Surrogate-model predictions

alpha-Al2O3 (R-3c), Mn on Al's site next to P on Al's site by ML-predicted hybrid DFT (HSE06) => pairing energy (positive if bound) for neutral defects 2.16 eV
zinc blende SiGe, cobalt interstitial neighboring a germanium vacancy, an ordered alloy by ML-hybrid DFT (HSE06) => pairing energy (positive if bound) for neutral defects 2.07 eV
zinc-blende GaP (F-43m), Re on Ga's site next to W on Ga's site by ML-hybrid DFT (HSE06) => pairing energy (positive if bound) for (Re_Ga-W_Ga)⁺² from Re_Ga⁺¹ + W_Ga⁺¹ -0.03 eV
sphalerite (ZnS), silicon on the sulfur site neighboring silver on the zinc site by estimated hybrid DFT (HSE06) => pairing energy (positive if bound) for (Ag_Zn-Si_S)⁰ from Ag_Zn⁰ + Si_S⁰ 0.99 eV